Machine-learning estimates, not calculations

We ran ML-predicted HSE06 on Re replacing a Hf atom next to an Y_Hf substitution in monoclinic HfO2 and found that its neutral binding energy is 3.57 eV. When interstitial Be next to interstitial Fe in alpha-GaN is calculated with ML-predicted HSE06, the binding energy with the Fermi level at the valence band's top is -1.57 eV.